# Machine-learning estimates for real and hypothetical materials

ML-r²SCAN predicts that crystalline IrTiN₂ on top of a-HfSiO₄, with 7 interfacial O atoms per nm² (remark: a learned potential made the glass) has a rigid work of separation of 2.50 J m-2.
ML-r²SCAN predicts that the GaV₃La₁₂Si₆ (0001) surface [P6/mmm] has a work function Φ of 2.65 eV.
ML-r2SCAN+rVV10 with HSE06 band edges gives Fm-3m Co2FeAl(111) on P42/nmc HfO2(001), fit 2 (remark: this method failed a lab check) a Schottky barrier height for electrons of 1.69 eV.
ML-r²SCAN gives Al₁₂Ti [P1̄] a shear modulus of 43.6 GPa.
ML-r²SCAN predicts that Ta₆Zr₂N₇ [R3m] has a shear modulus of 180 GPa.
ML-r²SCAN predicts that In₁₅Sm₂Tb₉Na₂O₄₀ [Ia3̄d] has an electron effective mass of 0.36 m_0.
ML-r²SCAN predicts that the TiRbIO₆ (112̄2) surface [P312] has a surface energy per unit area of 0.57 J m-2.
ML-r2SCAN+rVV10 with HSE06 band edges gives the Te vacancy (V_Te) in Al₄Cu₆Si₃Hg₃Te₁₂Se₆ [C2] (in the growth that favours it most) (remark: further charges may be stable) a formation energy (EF = Eg/2) of 1.63 eV.
ML-r2SCAN+rVV10 predicts that a cubic LaMg₂(110)/orthorhombic La₃TaO₇(110) junction (remark: this method failed a lab check) has a work of separation (WoS) of 1.51 J m-2.
ML-r²SCAN gives Bi₃Ni [Pm3̄m] an average linear thermal expansivity at T = 300 K of 18.6 10⁻⁶/K.
ML-r²SCAN predicts that PdAgIn₂₈Nb₇Ti₃₅ [P4/mmm] has a shear modulus of 57 GPa.
ML-r²SCAN predicts that Sn₄Cu₃MgCa₂ [P4/mmm] has a formation enthalpy of -0.34 eV/atom.
ML-r2SCAN and r2SCAN+rVV10 gives Bi₄AgCdI₂Br₃ [P2₁] an εs of 13.5.
ML-r2SCAN+rVV10 predicts that CdGaSbTe [R3m] (at 300 K) has an isotope-pure lattice thermal conductivity (LTC) of 7.0 W/m-K.
ML-r2SCAN+rVV10 predicts that ScSrCsI₆ [P3̄1c] has a predicted band gap of 2.83 eV.
ML-RPBE predicts that the TiLaO₃ (100) surface [Pnma] has a RPBE-calculated chlorine adsorption energy ΔE_Cl* of -2.65 eV.
ML-r2SCAN and r2SCAN+rVV10 predicts that BaYAuTeSe2 [P1] has an optical permittivity ε_opt of 7.85.
ML-r2SCAN+rVV10 gives the ordered Hg₀.₀₆₂₅Zn₀.₉₃₇₅ (411) surface [I4̄3d] a surface energy per unit area of 0.92 J m-2.
ML-r2SCAN+rVV10 with HSE06 band edges gives the tetragonal NbAs(001)/monoclinic ScTaO₄(010) interface (remark: this method failed a lab check) a Schottky barrier height for electrons of 1.18 eV.
ML-r2SCAN with HSE06 band edges gives a Be-on-B substitution (Be_B) in Ba₂LiB₅O₁₀ [P2₁/m] (remark: further charges may be stable) a (0/1-) thermodynamic transition level above the valence band edge of 1.53 eV.
ML-r²SCAN predicts that the Ga₂BaGe₂ (301) surface [I4/mmm] has a work function Φ of 3.46 eV.
ML-HSE06 with spin–orbit coupling gives the interface of GaSb₀.₇₅As₀.₂₅ with Al₀.₃₇₅In₀.₆₂₅As, pseudomorphic on GaSb(001) (remark: this method failed a lab check) a CBM of the second layer relative to the first layer of -0.13 eV.
ML-r²SCAN gives amorphous Si29Sb30Ge41 (remark: a learned potential made the glass) a static k value of 22.6.
ML-HSE06 gives the CoSr₇H₇Cl₇F₁₆ (010) surface [P1] (from the bulk band edges) a valence band maximum below the vacuum level of 7.86 eV.